| formula | space group | functional | remark | top optical phonon [cm-1] |
|---|---|---|---|---|
| RbFe(SO4)2 | P-3, trigonal | ML-r²SCAN+U | without LO-TO splitting | 1262 |
| K2Y2In2P4Se15 | P-31c, trigonal | ML-r²SCAN+rVV10 | without LO-TO splitting | 474 |
| NbBiSe4 (niobium bismuth selenide) | Pc, monoclinic | ML-r²SCANh | without LO-TO splitting | 281 |
| EuGa2Cl8 (europium gallium chloride) | P2/c, monoclinic | ML-r²SCAN+rVV10 | without LO-TO splitting | 403 |
| Ag2B2Se3S | Pmn21, orthorhombic | ML-HSEsol | without LO-TO splitting | 683 |
| TaAlCd4GaSbO12 | P-1, triclinic | ML-r2SCAN meta-GGA | without LO-TO splitting | 803 |
| Sr2GaRuO6 (strontium gallium ruthenium oxide) | C2/m, monoclinic | ML-r2SCAN meta-GGA | without LO-TO splitting | 790 |
| SrAg2SnSe4 (strontium silver tin selenide) | R-3, rhombohedral | ML-r2SCAN meta-GGA | without LO-TO splitting | 230 |
| BeSc2VO6 (beryllium scandium vanadium oxide) | P1, triclinic | ML-r²SCAN+U | without LO-TO splitting | 803 |
| Zr2SiO6 | P-1, triclinic | ML-r2SCAN meta-GGA | without LO-TO splitting | 991 |
| LaNbS2O2 | I41/a, tetragonal | ML-r2SCAN meta-GGA | without LO-TO splitting | 715 |
| TlNiP3O9 | Pm, monoclinic | ML-r²SCAN+U | without LO-TO splitting | 1307 |